Estimated by a model fitted to DFT

P213 CoSi(111) on I-42d MgGeAs2(100)
functional: ML-r²SCAN+rVV10
remark: this method failed a lab check: work of separation
work of separation: 2.52 J/m²

InTe (110) with a CoGe2 (110) overlayer
functional: ML-r²SCAN+rVV10
work of separation: 1.55 J/m²

PdSi (011) with a Pd (111) overlayer
functional: ML-r²SCAN+rVV10
work of separation: 3.75 J/m²

SmSI (0001) with a BaMgF4 (010) overlayer
functional: ML-r²SCAN+rVV10
work of separation: 0.24 J/m²

Pm-3m Sr3SnO(110) on Cmcm ZrSi2(001)
functional: ML-r²SCAN+rVV10
work of separation: 1.02 J/m²

Mo3Si (110) with a V3B2 (110) overlayer
functional: ML-r²SCAN+rVV10
work of separation: 5.41 J/m²

Si (100) with a Co2FeAl (100) overlayer
functional: ML-r²SCAN+rVV10
remark: this method failed a lab check: work of separation
work of separation: 5.24 J/m²

Co2MnSi (111) with a TbHg (111) overlayer
functional: ML-r²SCAN+rVV10
work of separation: 3.56 J/m²

Bi2Al4O9 (010) with a MoC (11-20) overlayer
functional: ML-r²SCAN+rVV10
remark: this method failed a lab check: work of separation
work of separation: 1.19 J/m²

ZnTe (100) with a LuRh2 (100) overlayer
functional: ML-r²SCAN+rVV10
remark: this method failed a lab check: work of separation
work of separation: 1.88 J/m²

AlSb (100) with a Cr3C2 (001) overlayer
functional: ML-r²SCAN+rVV10
remark: this method failed a lab check: work of separation
work of separation: 2.42 J/m²

Fddd TiGe2(001) on P213 CoSi(100)
functional: ML-r²SCAN+rVV10
work of separation: 2.82 J/m²